Approximate values from a learned model for materials that may not exist (not calculations)

compound & space group & method & static dielectric constant \\
\hline
Zn5TeSe4 & I-4m2 & ML-r²SCAN & 10 \\